Estimated by a model fitted to DFT

At the surrogate r2SCAN+rVV10 level, a TaO2 (100) [P42/mnm]/V2C (010) [Pbcn] stack shows a work of separation of 3.37 J/m².
According to surrogate r2SCAN+rVV10, a TaN (10-10) [P-62m]/MgCN2 (11-20) [R-3m] stack (remark: this method failed a lab check: work of separation) has a work of separation of 2.47 J/m².
At the surrogate r2SCAN+rVV10 level, a Tl (0001)/B-terminated AlB2 (0001) (aluminium diboride structure) stack (remark: this method has passed no lab check, and failed one on pairs that react) shows a work of separation of 1.31 J/m².
According to surrogate r2SCAN+rVV10, a TiB2 (10-12) [P6/mmm]/OsAl2 (001) [I4/mmm] stack (remark: this method failed a lab check: work of separation) has a work of separation of 3.8 J/m².